Surrogate-model predictions

| formula | functional | work of separation [J/m²] |
|---|---|---|
| Fm-3m Pt(110) on Fd-3m LuRh2(110) | ML-r2SCAN+rVV10 | 4.44 |